Within ML-r²SCAN, MoGa2Pd9 (P4/mmm) is found to have a ħω_p,min of 1.76 eV. BaGa2Sn2 (I4/mmm, no. 139) was studied in ML-r²SCAN, where its ħω_p,min equals 2.11 eV. Within ML-r²SCAN, Ca2NiPtSn4 (Amm2, no. 38) is found to have a ħω_p,min of 4.18 eV. Within ML-r²SCAN, RhSiTh (Pnma, no. 62) is found to have a ħω_p,min of 1.99 eV. Al3IrSc3Sn2 (P-62m, no. 189) was studied in ML-r²SCAN, where its ħω_p,min equals 2.67 eV. La15Sc5Sr8W8 (P31m, no. 157) was studied in ML-r²SCAN, where its ħω_p,min equals 1.09 eV. Within ML-r²SCAN, Ca2NiPtY4 (I4_122, no. 98) is found to have a ħω_p,min of 1.85 eV. Within ML-r²SCAN, Cu3RuSn2 (P-62c, no. 190) is found to have a ħω_p,min of 3.85 eV. Within ML-r²SCAN, Fe3V2S8 (Pbam) is found to have a ħω_p,min of 0.44 eV. Ag2B3Sc2 (Cmcm, no. 63) was studied in ML-r²SCAN, where its ħω_p,min equals 2.37 eV. Within ML-r²SCAN, As4Sc6SnTe3U (P1, no. 1) is found to have a ħω_p,min of 1.02 eV. Ca5Ga2Pd (I4/mcm) was studied in ML-r²SCAN, where its ħω_p,min equals 2.24 eV. ordered RuGe0.2Si0.8 (P4/mmm, no. 123) was studied in ML-r²SCAN, where its ħω_p,min equals 4.79 eV. Within ML-r²SCAN, S3Sc4Sn3Y2 (P4/mmm, no. 123) is found to have a ħω_p,min of 2.15 eV. Ni7Pt6 (R-3m, no. 166) was studied in ML-r²SCAN, where its ħω_p,min equals 3.79 eV. AcAsO2Zr (I4mm, no. 107) was studied in ML-r²SCAN, where its ħω_p,min equals 0.40 eV. La2Al3Zn5Cu (I4mm) was studied in ML-r²SCAN, where its ħω_p,min equals 4.05 eV. Within ML-r²SCAN, As4Pt3RuSr2 (P-4m2, no. 115) is found to have a ħω_p,min of 1.77 eV. Within ML-r²SCAN, Au3Ca2Mg4Pd12 (P6/mmm, no. 191) is found to have a ħω_p,min of 3.31 eV. CoLa3Mg6TiY6 (Pmn2_1, no. 31) was studied in ML-r²SCAN, where its ħω_p,min equals 1.29 eV. Au2HgLa2Sn (P-6m2, no. 187) was studied in ML-r²SCAN, where its ħω_p,min equals 1.73 eV. Within ML-r²SCAN, CuHf2Zr3 (P4/mmm, no. 123) is found to have a ħω_p,min of 2.99 eV. InNi2Sr8 (P-1, no. 2) was studied in ML-r²SCAN, where its ħω_p,min equals 1.50 eV. CoMoTa2 (P4/mmm, no. 123) was studied in ML-r²SCAN, where its ħω_p,min equals 4.49 eV.